Estimates for ideal, clean interfaces

hexagonal NbN(10-12) on a hexagonal YCuO2(11-20) substrate by ML-predicted r2SCAN+rVV10 (remark: this method failed a lab check: work of separation) → work of separation 2.28 J/m²
hexagonal Be(0001) on a hexagonal TaB2(0001) substrate by ML-predicted r2SCAN+rVV10 → work of separation 4.46 J/m²
PdSi(111)/Cu(111) interface by ML-predicted r2SCAN+rVV10 (remark: this method has passed no lab check, and failed one on pairs that react) → work of separation 2.66 J/m²
HfSi2(111)/Ag(001) interface by ML-predicted r2SCAN+rVV10 (remark: this method has passed no lab check, and failed one on pairs that react) → work of separation 1.98 J/m²
Pm-3n Nb3Pt(111) on R-3m Bi2GeTe4(0001) by ML-predicted r2SCAN+rVV10 (remark: this method failed a lab check: work of separation) → work of separation 2.59 J/m²
orthorhombic ZnCl2(010) on a tetragonal FeGa3(001) substrate by ML-predicted r2SCAN+rVV10 → work of separation 1.11 J/m²
rhombohedral PdCoO2(0001) on a CrB-type NiB(010) substrate by ML-predicted r2SCAN+rVV10 → work of separation 4.23 J/m²
body-centered cubic Mo(111) on a hexagonal CdSe(0001)A substrate by ML-predicted r2SCAN+rVV10 (remark: this method failed a lab check: work of separation) → work of separation 2.32 J/m²